Estimates from a network trained on simulations for real and hypothetical materials:

ML-r²SCAN with hybrid band edges run on interface between a-LuNbO4 and ML MoTe2 (remark: a learned potential made the glass; this method failed a lab check) finished: E_c(insulator) - E_c(semiconductor) = 0.87 eV
an ML model of a learned potential run on a-Ge0.23Sb0.06Te0.58Se0.13 finished: mass density = 5.23 g/cm^3
ML-r²SCAN+rVV10 with HSE06 band edges run on Im-3m Cr(100) on I41/amd LuPO4(100) (remark: this method failed a lab check) finished: n-type Schottky barrier = 2.97 eV
ML-HSE06 run on rubidium mercury tin telluride (Rb2HgSnTe4) (I-42m, #121) finished: predicted energy gap = 1.25 eV
ML-r2SCAN run on sodium tantalum sulfide (NaTaS6) (Cc, #9), (13-1) facet finished: VBM depth below vacuum = 5.24 eV
ML-r2SCAN run on Ti2Rh3Zn intermetallic (P4/mmm, #123) finished: ħω_p = 3.68 eV
ML-r2SCAN run on CaHfGe2S6 (R3, #146) finished: K_0 = 23.5 GPa
ML-r2SCAN run on Tl impurity in Ru at T = 550 K finished: free energy of grain boundary segregation = -0.97 eV